Na₁₆In₄GeSe₁₂ (I23)
functional: ML-hybrid DFT (HSE06)
remark: without LO-TO splitting
highest Γ-point phonon frequency: 244 1/cm

CsKO (I4/mmm), (101) surface, from the bulk band edges
functional: ML-r²SCAN+rVV10
ionization energy: 1.72 eV